Note: every value here is a machine-learned estimate of the named method's result; none was calculated or measured. Some random noise has been added.

ML-predicted r²SCAN puts the segregation energy (energy change on moving the dopant from inside the semiconductor to its most stable interface site) for one scandium atom in an interstitial position in the interfacial region of a-Zr₀.₆Tm₀.₄O₁.₅₄N₀.₁₇/Si(100) (remark: an idealized interface; a learned potential made the glass) at -8.7 eV.
For a pair made of a P dopant on an O site and an As dopant on a Ce site in fluorite CeO2, the ML-predicted HSE06 binding energy for neutral defects (positive means attraction) is 5.65 eV.
ML-predicted r²SCAN predicts the work of adhesion (energy per area to part the interface into relaxed surfaces, leaving the impurity where the energy is lower) for the Au(111)/fluorite-type CeO₂(110) interface after the addition of 10.8 atoms/nm² of chlorine (remark: not checked against measurements) to be 0.57 J/m2.
In ML-predicted HSE06, the association energy for neutral pair from neutral constituents (energy released on pairing) associated with interstitial Ni next to interstitial Pd in Si2N2O (Cmc21) is 1.7 eV.
The value we adopt for the ML-predicted r²SCAN relaxed adhesion energy (work per area to split the interface, minimized over which surface keeps the impurity) of a layer of Au(111) on a substrate of SiC(110) (zinc blende type) with 6.4e14 carbon atoms per square centimetre sandwiched between them (remark: not checked against measurements) is about 0.53 J/m2.
In ML-predicted r²SCAN, the segregation energy (dopant energy at the best interface site minus that inside the semiconductor) associated with an extra boron atom between lattice sites at the buried interface of Au₃Zn-covered Si(111) (remark: an idealized interface) is -2.2 eV.
The entry for interstitial Mo next to interstitial Mo in monoclinic ZrO2 (P21/c) records the ML-predicted HSE06 binding energy (positive if they attract) (between neutral defects) as 0.76 eV.
For a system consisting of one tungsten atom in an interstitial position at an interface site in the Zr₃Si₂/Ge(110) stack (remark: an idealized interface), the ML-predicted r²SCAN best-site segregation energy (interface minus semiconductor interior) is about -2.44 eV.
The short answer is that the ML-predicted HSE06 pairing energy (> 0 is attractive) for neutral defects for the antimony-carbon pair (Sb(O)–C(i)) in rutile titanium dioxide is -0.78 eV.
The ML-predicted HSE06 value of the attachment energy (one extra neutral interstitial joining a neutral cluster, positive if bound) for the vacancy-dopant cluster Sn4V in α-germanium with the Co_i defect attached is 1.8 eV.
For substitutional phosphorus at the plane of contact between Sr and SiGe(100) (remark: an idealized interface), the interface segregation energy (lowest-energy interface site minus semiconductor bulk site) at the ML-predicted r²SCAN level of theory is -1.9 eV.
Our ML-predicted HSE06 estimate of the binding energy (positive means attraction) for neutral defects for N<sub>Ge</sub>–Y<sub>Ge</sub> in germanium is 2.90 eV.
As for Hf at a substitutional site complexed with an interstitial Pt atom in Si, the binding energy (positive if they attract) (between neutral defects) with ML-predicted HSE06 comes out at 2.6 eV.
